(01-11)-oriented Y2RhPt5 surface in P-3m1 | ML-DFT (r2SCAN) | surface energy: 1.8 J/m²